Calculated results with some random noise added

| compound | symmetry | case | functional | remark | result |
|---|---|---|---|---|---|
| SiC | P6$_{3}$mc | nitrogen diffusing interstitially, 4H, -1 charge state | approximate DFT-r2SCAN | - | migration barrier in the (0 0 1) plane 2.9 eV |
| TiSi$_{2}$ | Fddd | boron diffusing interstitially, C54 | approximate DFT-r2SCAN | - | migration barrier E$_{m}$ in the [1 1 0] direction 1.99 eV |
| InGaAs$_{2}$ | P$\bar{4}$m2 | chlorine diffusing interstitially, ordered zinc-blende, -1 charge state | approximate DFT-r2SCAN | The lowest form's or the saddle's largest moves, in the smaller cell and then in HSE06, add up to over 0.8 Å, so HSE06's value is less sure | migration barrier in the (0 0 1) plane 0.2 eV |
| AlN | P63mc | Co migration by the interstitial mechanism, wurtzite, charge 0, unpaired electrons: 1 | approximate DFT-r2SCAN | The lowest form's or the saddle's largest moves, in the smaller cell and then in HSE06, add up to over 0.8 Å, so HSE06's value is less sure | migration barrier in the (0 0 1) plane 0.85 eV |
| WSe$_{2}$ | P6$_{3}$/mmc | diffusion of selenium-site oxygen via selenium vacancies, bulk 2H, neutral | approximate DFT-r2SCAN | - | migration barrier in the (0 0 1) plane 3.61 eV |
| Ir | Fm$\bar{3}$m | diffusion of iridium-site platinum via iridium vacancies, fcc | approximate DFT-r2SCAN | - | 3D migration energy barrier E$_{m}$ 2.97 eV |
| TiO$_{2}$ | P4$_{2}$/mnm | gold diffusing interstitially, rutile, +3 charge state | approximate DFT-HSE06 | The test that the top is a first-order saddle didn't settle | migration barrier E$_{m}$ in the [0 0 1] direction 0.75 eV |
| InGaZnO$_{4}$ | P2/m | chromium diffusing interstitially, ordered crystalline, +3 charge state, unpaired electrons: 3 | approximate DFT-r2SCAN | r2SCAN's barrier changed by +0.41 eV from the smaller supercell to the larger, so it may not be converged in the cell's size | migration barrier E$_{m}$ in the [0 1 0] direction 1.16 eV |
| Ge | Fd-3m | Zr migration by the interstitial mechanism, diamond-cubic, charge +2, unpaired electrons: 2 | approximate DFT-r2SCAN | - | 3D migration energy barrier E$_{m}$ 1.63 eV |
| AlAs | F$\bar{4}$3m | sulfur diffusing interstitially, zinc-blende, -2 charge state | approximate DFT-HSE06 | - | 3D migration energy barrier E$_{m}$ 1.27 eV |
| BN | F$\bar{4}$3m | diffusion of boron-site gallium via boron vacancies, zinc-blende, -3 charge state | approximate DFT-r2SCAN | - | 3D migration energy barrier E$_{m}$ 2.99 eV |
| ZnS | F-43m | Ge migration by the interstitial mechanism, zinc-blende, charge +2 | approximate DFT-r2SCAN | The lowest form's or the saddle's largest moves, in the smaller cell and then in HSE06, add up to over 0.8 Å, so HSE06's value is less sure | 3D migration energy barrier E$_{m}$ 0.33 eV |